crystal; symmetry; case; method; remark; result
In0.8125Ga0.1875As/Zn0.3125Mg0.6875Se0.1875Te0.8125 interface, pseudomorphic on InP(001); -; -; ML-HSE06 + spin-orbit coupling; this method failed a lab check; barrier height for holes going from In0.8125Ga0.1875As to Zn0.3125Mg0.6875Se0.1875Te0.8125 0.47 eV
monoclinic Na2Mg3F8; C2/m; -; ML-r2SCAN+rVV10; -; effective mass of a hole (m*h) 12.4 m0
triclinic SrRuF6; P-1; -; ML-r2SCAN; without LO-TO splitting; ω_max(Γ) 624 cm-1
tetragonal VZnMn4Se8; I-4m2; -; ML-HSE06; -; predicted Eg 0.00 eV
RbAg7Ga8O16; C2/m; -; ML-DD-r2SCANH with spin-orbit coupling; -; predicted Eg 2.67 eV
cubic Sr3BiN; Pm-3m; interstitial H atom; ML-DD-RSH-CAM; further charges may be stable; trap level Et − Ev (+/0) 0.99 eV
BL CdCl2; -; -; ML-r2SCAN+rVV10; this method failed a lab check; work of adhesion 0.181 J m⁻²
ZrMnO4; I41/amd; -; ML-r2SCAN; -; E_form -2.69 eV atom⁻¹
Cu3Au(111) on an Al-terminated LiAlO2(101) substrate; -; -; ML-r2SCAN+rVV10 with HSE06 band edges; -; n-type SBH 3.36 eV
LiMgP; P4/nmm; Ge on P's site, in the growth that favours it most; ML-r2SCAN with HSE06 band edges; further charges may be stable; defect formation enthalpy with the Fermi energy at midgap 0.86 eV
amorphous SiN0.351; -; -; ML-r2SCAN; a learned potential made the glass; material density 3.37 g/cm3
monoclinic GaScN2; P2; (10-1) surface, from the bulk band edges; ML-HSE06; -; IP 5.10 eV